Crystal	Symmetry	Theory	Shear modulus [GPa]
Y2MgCu2	P4/mbm	ML-DFT-PBEsol	18
AlGaAg2Mo4O16	Cmc21	ML-DFT-r2SCAN	26
Sc3B4Se	P-6m2, No. 187	ML-DFT-r2SCAN	143
Sr3Mg12Zn2Cu3Ni2	P31m, No. 157	ML-DFT-r2SCAN	21